# Estimates from a network trained on simulations for real and hypothetical materials

[ML-r2SCAN] monoclinic Cu₅Si₂S (C2/m): L* = 76
[ML-r2SCAN] La2RhAu2 (C2/m): L* = 76